Machine-learning estimates, not calculations

When P-3m1 Sm2O2S(0001) on Pm-3m KZnF3(100) is calculated with estimated r²SCAN+rVV10, the work of separation is 1.22 J/m2.

We ran estimated r²SCAN+rVV10 on the NiAs(10-10)/AgAlSe₂(101) interface (remark: this method failed a lab check: work of separation) and found that its work of separation is 0.62 J/m2.

We ran estimated r²SCAN+rVV10 on the OsSi(100)/Pb₃O₄(100) interface and found that its work of separation is 2.32 J/m2.

We ran estimated r²SCAN+rVV10 on P63/mmc Tl(0001) on Pnnm PtGe2(110) and found that its work of separation is 1.05 J/m2.